A fitted model's guesses for known or invented materials.

ML-r2SCAN predicts that the (111) surface plane of ScZn2W2O (P21/m, monoclinic) has a WF of 4.06 eV.